Estimates for ideal, clean interfaces

When the WSi₂(110)/Sb(0001) interface is calculated with ML-predicted r²SCAN+rVV10 (remark: this method has passed no lab check, and failed one on pairs that react), the work of interfacial separation per unit area is 1.46 J m⁻².
We ran ML-predicted r²SCAN+rVV10 on I41md TaAs(001) on I-42m V3S(110) and found that its interface separation energy is 4.16 J m⁻².
When Cmcm HfGe2(010) on Cmcm HfSi2(001) is calculated with ML-predicted r²SCAN+rVV10, the interface separation energy is 2.7 J m⁻².
We ran ML-predicted r²SCAN+rVV10 on YZn(100) grown on Pt₂Si(100) and found that its interface separation energy is 3.61 J m⁻².
When SiC₂N₄(100) grown on Sr₄P₂O(001) is calculated with ML-predicted r²SCAN+rVV10, the interface separation energy is 0.75 J m⁻².
We ran ML-predicted r²SCAN+rVV10 on Mg(101̄1) grown on InBi(102) and found that its interface separation energy is 0.88 J m⁻².
When TmMg(110) grown on TaP(103) is calculated with ML-predicted r²SCAN+rVV10, the interface separation energy is 2.87 J m⁻².
We ran ML-predicted r²SCAN+rVV10 on NiBr₂(0001) grown on Ag₂O₃(010) and found that its interface separation energy is 0.41 J m⁻².
When RuO₂(100) grown on SrMg₂As₂(0001) is calculated with ML-predicted r²SCAN+rVV10 (remark: this method failed a lab check: work of separation), the interface separation energy is 1.38 J m⁻².
We ran ML-predicted r²SCAN+rVV10 on Fm-3m Rh2P(111) on Fddd TiGe2(010) and found that its interface separation energy is 2.41 J m⁻².
We ran ML-predicted r²SCAN+rVV10 on the Mo₂C(101)/Cu(111) interface (remark: this method has passed no lab check, and failed one on pairs that react) and found that its work of interfacial separation per unit area is 3.25 J m⁻².
We ran ML-predicted r²SCAN+rVV10 on YF₃(101) grown on Nd₂O₂S(0001) and found that its interface separation energy is 1.08 J m⁻².
We ran ML-predicted r²SCAN+rVV10 on tetragonal ZrO₂(100) grown on Sr₂GeSe₄(100) and found that its interface separation energy is 0.84 J m⁻².
We ran ML-predicted r²SCAN+rVV10 on the LaPO₄(010)/Ag(001) interface (remark: this method failed a lab check: a work of adhesion's change between two substrates) and found that its work of interfacial separation per unit area is 0.51 J m⁻².
We ran ML-predicted r²SCAN+rVV10 on ZrN(100) grown on YSi(010) and found that its interface separation energy is 1.36 J m⁻².
When BeAl₂O₄(100) grown on TaBO₄(110) is calculated with ML-predicted r²SCAN+rVV10, the interface separation energy is 1.54 J m⁻².
When SrMg₂Sb₂(0001) grown on BaAl₂O₄(0001) is calculated with ML-predicted r²SCAN+rVV10, the interface separation energy is 1.56 J m⁻².
We ran ML-predicted r²SCAN+rVV10 on PtSi(100) grown on LiPb(112̄0) and found that its interface separation energy is 1.67 J m⁻².
When TiW(100) [bcc (100)] grown on TbAs(100) is calculated with ML-predicted r²SCAN+rVV10, the interface separation energy is 2.46 J m⁻².
We ran ML-predicted r²SCAN+rVV10 on NbGa₃(001) grown on AuZn(100) and found that its interface separation energy is 2.6 J m⁻².
When CoSi₂(110) grown on ZrRh₃(100) is calculated with ML-predicted r²SCAN+rVV10, the interface separation energy is 4.53 J m⁻².
When P-31m CdAs2O6(10-12) on Fm-3m BaTe(100) is calculated with ML-predicted r²SCAN+rVV10, the interface separation energy is 1.19 J m⁻².
When Zr₂InN(0001) grown on perovskite CaSnO₃(100) is calculated with ML-predicted r²SCAN+rVV10 (remark: this method failed a lab check: work of separation), the interface separation energy is 4.29 J m⁻².
We ran ML-predicted r²SCAN+rVV10 on I4/mmm WSi2(101) on Pna21 ZnGeN2(100) (remark: this method failed a lab check: work of separation) and found that its interface separation energy is 2.42 J m⁻².